# Values estimated by a neural network for possibly hypothetical materials (not calculations)

ML-DFT (r2SCAN) run on ZnCO3·5H2O (P-1) finished: r2SCAN high-frequency relative permittivity = 2.34
ML-r2SCAN+rVV10 run on amorphous 30.7B₂O₃·60.1GeO₂·9.2WO₃ (remark: a learned potential made the glass) finished: density ρ = 3.15 g/cm³
ML-hybrid DFT (HSE06) run on amorphous Ta93Mg7 oxide (remark: a learned potential made the glass) finished: estimated electronic band gap taking tail states into account = 4.52 eV
ML-DFT (r2SCAN) run on Zn₂Co₃Pt₃ (Pmmm) finished: free-carrier plasma frequency = 5.21 eV
ML-r2SCAN+rVV10 run on Cd₄TeSe₃ (P4̄3m), temperature: 300 K finished: k_L (no isotope scattering) = 3.9 W/(m·K)
ML-r2SCAN+U run on RbBa₂Cr₂F₁₁ (I4/mmm) finished: m_h = 41 m0
ML-r2SCAN+rVV10 run on C₁₈H₁₂F₄CdP₂O₆ (P1̄) finished: K_0 = 15.6 GPa
ML-DFT (r2SCAN) run on Li₄Cu₃Ni₃W₂La₁₆ (R32) finished: K_0 = 34.4 GPa
ML-r2SCAN+U run on MnTiO₄ (P2₁/c) (remark: without LO-TO splitting) finished: maximum zone-center phonon frequency (no LO-TO splitting) = 811 cm⁻¹
ML-r2SCAN+rVV10 run on Li₄H₇GaF₂P₂O₂ (P2₁/c) finished: effective mass of electrons = 1.07 m0
ML-DFT (r2SCAN) run on LiSrAgGeS₄ (I4̄) finished: modulus of rigidity (G) = 20.8 GPa
ML-DFT (r2SCAN) run on (010) HfMg₁₄ZnSiAg₂O₂₀ surface (P1̄), from the bulk band edges finished: E_vac − E_VBM = 4.23 eV
ML-DFT (r2SCAN) run on Ba₂OsH₆ (P4₂/m) finished: static dielectric constant κ = 12.2
ML-r2SCAN+U run on SrFePO₅ (C2/c) (remark: without LO-TO splitting) finished: maximum zone-center phonon frequency (no LO-TO splitting) = 1045 cm⁻¹
ML-r2SCAN+rVV10 run on (105) Zn₂SnSiP₄ surface (I4̄) finished: γ_surf = 1.09 J/m2
ML-DFT (r2SCAN) run on Zr₂SiN₄ (Cmmm) finished: K_0 = 226 GPa